Machine-learning estimates for real and hypothetical materials.

We ran ML-r²SCAN on non-crystalline Sb80Cu17Fe3 (2.387 g/cm3) (remark: a learned potential made the glass) and found that its static dielectric constant is 27.8.
When the (100) surface of Pb2Sc2Se5 (Pnma) is calculated with ML-r2SCAN+rVV10, the IP is 5.01 eV.
When a Li-for-Sr substitution in Au2S2Sr (I41/amd) is calculated with ML-r2SCAN+rVV10 with HSE06 band edges (remark: further charges may be stable), the acceptor ionization energy (0/1-) is 0.08 eV.
When an O-for-P substitution in Be2GeP4Si (I-4) is calculated with ML-r2SCAN with HSE06 band edges (remark: further charges may be stable), the acceptor ionization energy (0/1-) is 1.18 eV.